Output of a DFT surrogate for materials that may not exist (not first-principles results).

Calculations on Mg2N3P in Cmc21 with ML-evGW0 yield a predicted band gap Eg of 6.17 eV.
With ML-hybrid DFT (HSE06), we obtain for Rh4S12SnSr3Zn2 in Fddd a predicted band gap Eg of 1.26 eV.
With ML-HSE06 with spin-orbit coupling, we obtain for CuGeAsP3 in Cc a predicted band gap Eg of 0.12 eV.
With ML-hybrid DFT (HSE06), we obtain for S48Sb24Sc7V in Cm a predicted band gap Eg of 1.67 eV.
With ML-hybrid DFT (HSE06), we obtain for La5NS4 in R-3m a predicted band gap Eg of 0.00 eV.
With ML-hybrid DFT (HSE06), we obtain for Br5CuRbTl2 in I4cm a predicted band gap Eg of 0.95 eV.
With ML-hybrid DFT (HSE06), we obtain for AsCuNa2S4 in R3 a predicted band gap Eg of 2.40 eV.
Calculations on NiO12P3TiZn in R3c with ML-hybrid DFT (HSE06) yield a predicted band gap Eg of 0.30 eV.
Calculations on Ga2N4Sr3 in P213 with ML-hybrid DFT (HSE06) yield a predicted band gap Eg of 2.73 eV.
With ML-hybrid DFT (HSE06), we obtain for Ag2Cl9Cs3Ni in P-3m1 a predicted band gap Eg of 0.00 eV.
With ML-DD-r2SCANH with spin-orbit coupling, we obtain for Sc6GePb2S15 in P21/c a predicted band gap Eg of 2.00 eV.
With ML-hybrid DFT (HSE06), we obtain for Mn5NbO24P6 in P1 a predicted band gap Eg of 1.98 eV.
With ML-hybrid DFT (HSE06), we obtain for Rh3SbSn in P21/m a predicted band gap Eg of 0.00 eV.
With ML-hybrid DFT (HSE06), we obtain for Co2GeS3 in Imm2 a predicted band gap Eg of 0.50 eV.
Calculations on BF4O44Pt12S10Sb in P2 with ML-GW (G0W0 from HSE06) yield a predicted band gap Eg of 3.00 eV.
With ML-hybrid DFT (HSE06), we obtain for O49Ti24 in Amm2 a predicted band gap Eg of 3.10 eV.
With ML-G0W0 with spin-orbit coupling, we obtain for Se2TeZn3 in P3m1 a predicted band gap Eg of 1.68 eV.
Calculations on C14H9Cu2N5Se2 in P21 with ML-hybrid DFT (HSE06) yield a predicted band gap Eg of 2.07 eV.
With ML-hybrid DFT (HSE06), we obtain for Cs4S8Th3Y in R-3m a predicted band gap Eg of 0.00 eV.
Calculations on Bi2La4OPSe2 in Pmm2 with ML-hybrid DFT (HSE06) yield a predicted band gap Eg of 0.00 eV.
With ML-DD-r2SCANH with spin-orbit coupling, we obtain for CuSeTeY in Cc a predicted band gap Eg of 1.48 eV.
Calculations on Bi9P7Sc5 in Imm2 with ML-hybrid DFT (HSE06) yield a predicted band gap Eg of 0.00 eV.
Calculations on Ce3AgS6 in Cmc21 with ML-hybrid DFT (HSE06) yield a predicted band gap Eg of 0.18 eV.
With ML-hybrid DFT (HSE06), we obtain for N3NaTi2 in Cmcm a predicted band gap Eg of 1.29 eV.